Estimates for ideal, clean interfaces

ML-predicted r2SCAN+rVV10 run on P4_2/nmc HfO2(101) deposited on R-3m Sb2Te3(0001) finished: interface separation energy = 0.39 J m-2
ML-predicted r2SCAN+rVV10 run on Pbcn FeAl3Si2(001) deposited on P4_2/ncm AuBr(001) (remark: this method failed a lab check: work of separation) finished: interface separation energy = 1.6 J m-2
ML-predicted r2SCAN+rVV10 run on P6/mmm YGa2(10-11) deposited on P6_3/mmc Co(0001) finished: interface separation energy = 3.15 J m-2
ML-predicted r2SCAN+rVV10 run on P6_3/mmc LiO(11-20) deposited on F-43m CuI(110) finished: interface separation energy = 0.53 J m-2
ML-predicted r2SCAN+rVV10 run on Pnma BaH2(001) deposited on P6_3mc CuI(10-10) finished: interface separation energy = 0.99 J m-2
ML-predicted r2SCAN+rVV10 run on P-6m2 MoC(10-10) on Pm-3m ScPd3(111) finished: interface separation energy = 3.86 J m-2
ML-predicted r2SCAN+rVV10 run on Fm-3m Pd(100) on R3m InSe(0001) (remark: this method failed a lab check: work of separation) finished: interface separation energy = 1.29 J m-2
ML-predicted r2SCAN+rVV10 run on Cmcm ZrTe5(010) on Fm-3m Co2MnGa(111) finished: interface separation energy = 1.73 J m-2
ML-predicted r2SCAN+rVV10 run on Cmcm Nb2B3(010) deposited on Pna2_1 ZnGeN2(100) (remark: this method failed a lab check: work of separation) finished: interface separation energy = 3.07 J m-2
ML-predicted r2SCAN+rVV10 run on Fm-3m Rb2PbCl6(110) deposited on Pbcn CaNb2O6(010) finished: interface separation energy = 0.32 J m-2
ML-predicted r2SCAN+rVV10 run on Pbam Ti9Se2(010) deposited on Fd-3m YIr2(110) finished: interface separation energy = 3.58 J m-2
ML-predicted r2SCAN+rVV10 run on P4/mbm Mo3B2(100) deposited on Cmcm LaRh(010) finished: interface separation energy = 2.74 J m-2